Machine-learning estimates, not calculations

{"formula": "ZnO (zinc(II) oxide)", "case": "complex formed by a Mg substitutional on Zn and a C substitutional on O (Mg_Zn–C_O)", "xc": "estimated HSE06 hybrid DFT", "remark": "shallow levels aren't counted", "(+1/0) CTL above the VBM [eV]": 0.96}
{"formula": "zinc-blende GaAs", "sg": "F-43m", "case": "Al on Ga's site next to Se on As's site", "xc": "ML-estimated HSE06 hybrid DFT", "pair binding energy ((Al_Ga–Se_As)• from Al_Ga× + Se_As•, > 0 is attractive) [eV]": 0.03}
{"formula": "hexagonal La2O3", "sg": "P-3m1", "case": "C on La's site next to La on O's site", "xc": "surrogate HSE06 hybrid DFT", "pair binding energy ((C_La–La_O)•••••• from C_La• + La_O•••••, > 0 is attractive) [eV]": 2.2}
{"formula": "zinc-blende ZnS", "sg": "F-43m, No. 216", "case": "Ti_i diffusion, 4+ charge state", "xc": "estimated HSE06 hybrid DFT", "migration barrier [eV]": 1.99}
{"formula": "MgO (magnesia)", "case": "complex formed by a N interstitial defect and a H interstitial defect (N_i–H_i)", "xc": "estimated HSE06 hybrid DFT", "remark": "shallow levels aren't counted", "(+4/+3) CTL above the VBM [eV]": 0.01}
{"formula": "2H-molybdenum(IV) sulfide", "case": "complex formed by a W substitutional on Mo and a Si substitutional on Mo (W_Mo–Si_Mo)", "xc": "ML-predicted HSE06 hybrid DFT", "remark": "shallow levels aren't counted", "(−1/−2) CTL above the VBM [eV]": 0.85}
{"formula": "Ge (germanium)", "case": "diffusion of the Hf_Ge-V_Ge complex, 2- charge state", "xc": "estimated HSE06 hybrid DFT", "migration barrier [eV]": 1.77}
{"formula": "orthorhombic yttrium trifluoride", "sg": "Pnma, No. 62", "case": "diffusion of the N_F-V_F complex, 3- charge state", "xc": "ML-predicted HSE06 hybrid DFT", "migration barrier [eV]": 2.06}
{"formula": "HfO2 (hafnium dioxide)", "sg": "Pca2_1, No. 29", "case": "complex formed by an O monovacancy and a Na substitutional on Hf (V_O–Na_Hf)", "xc": "ML-estimated HSE06 hybrid DFT", "pair binding energy (neutral defects, > 0 is attractive) [eV]": 6.8}
{"formula": "beta-gallia", "sg": "C2/m, No. 12", "case": "complex formed by a N substitutional on O and a Mo substitutional on Ga (N_O–Mo_Ga)", "xc": "ML-predicted HSE06 hybrid DFT", "pair binding energy ((Mo_Ga–N_O)• from Mo_Ga• + N_O×, > 0 is attractive) [eV]": 0.98}
{"formula": "wurtzite GaN", "sg": "P63mc", "case": "vacancy of N next to interstitial F", "xc": "ML-estimated HSE06 hybrid DFT", "pair binding energy (neutral defects, > 0 is attractive) [eV]": 4.13}
{"formula": "rhombohedral LaAlO3", "sg": "R-3c", "case": "Ba on La's site next to Ti on Al's site", "xc": "surrogate HSE06 hybrid DFT", "remark": "shallow levels aren't counted", "(+2/+1) CTL below the CBM [eV]": 5.26}
{"formula": "bulk 2H-tungsten disulphide", "sg": "P6_3/mmc, No. 194", "case": "Sb_i diffusion, 1+ charge state", "xc": "estimated HSE06 hybrid DFT", "migration barrier [eV]": 1.1}
{"formula": "θ-aluminium oxide", "case": "complex formed by a Ni interstitial defect and a Ti substitutional on Al (Ni_i–Ti_Al)", "xc": "ML-predicted HSE06 hybrid DFT", "remark": "shallow levels aren't counted", "(+1/0) CTL above the VBM [eV]": 3.72}
{"formula": "BN (boron nitride)", "sg": "F-43m, No. 216", "case": "complex formed by a B monovacancy and an In substitutional on B (V_B–In_B)", "xc": "ML-predicted HSE06 hybrid DFT", "pair binding energy (Fermi energy at the conduction band edge, > 0 is attractive) [eV]": 1.23}
{"formula": "monoclinic ZrO2", "sg": "P21/c", "case": "Cd on Zr's site next to interstitial O", "xc": "surrogate HSE06 hybrid DFT", "remark": "shallow levels aren't counted", "(+2/+1) CTL below the CBM [eV]": 4.42}